| Formula | Symmetry | Theory | Result |
|---|---|---|---|
| cubic rubidium magnesium fluoride(100) | Pm-3m | ML-r²SCAN | predicted band gap at the surface 6.78 eV |
| tetragonal Ir3Fe2Ru | P4/mmm | ML-r²SCAN | reflectance at a wavelength of 550 nm 70.3 % |